Within ML-DFT-r2SCAN, AsTi4S8 [C2/m, no. 12] (remark: probably metallic, and in good metals electrons carry most of the heat) is found to have a κ_min of 0.9 W m⁻¹ K⁻¹. Within ML-r²SCAN+rVV10, HgTe2 [P-421m] is found to have a predicted E_g^dir of 0.6 eV.